# Properties predicted by machine learning for possibly hypothetical materials (not simulated directly)

[ML-r2SCAN+rVV10] Co(0001) on W-ended W2B(001) (CuAl2 structure) (remark: this method failed a lab check): wetting angle θ = 4 degrees
[ML-r2SCAN+rVV10] C49-structured HfSi2(101)–Ag(001) interface (remark: this method failed a lab check): wetting angle θ = 53 degrees
[ML-r2SCAN+rVV10] orthorhombic perovskite-structured SrHfO3(001)–Pb(111) interface (remark: this method failed a lab check): wetting angle θ = 75 degrees
[ML-r2SCAN+rVV10] cuprite-structured Cu2O(111)–Pd(111) interface (remark: this method failed a lab check): wetting angle θ = 79 degrees
[ML-r2SCAN+rVV10] rock salt-structured HfN(110)–Pb(001) interface (remark: this method failed a lab check): wetting angle θ = 0 degrees
[ML-r2SCAN+rVV10] fluorite-structured CaF2(110)–Au(111) interface (remark: this method failed a lab check): wetting angle θ = 128 degrees
[ML-r2SCAN+rVV10] W(110) on TiB(101) (FeB structure) (remark: this method failed a lab check): wetting angle θ = 77 degrees
[ML-r2SCAN+rVV10] bixbyite-structured Sc2O3(110)–Mg(0001) interface (remark: this method failed a lab check): wetting angle θ = 73 degrees